Output of a DFT surrogate for real and hypothetical materials (not simulated directly)

At the ML-r²SCAN level, P and Zr on each other's sites in ZrCrP (C2/m) (charge: 0) shows an energy required to interchange two atoms on nearby lattice sites of 4.9 eV.

According to ML-r²SCAN+rVV10, a pair of As_Sb and Sb_As antisite defects in Be<sub>2</sub>Ge<sub>2</sub>SbAs<sub>3</sub> (C2) (charge: 0) has an energy required to interchange two atoms on nearby lattice sites of -0.1 eV.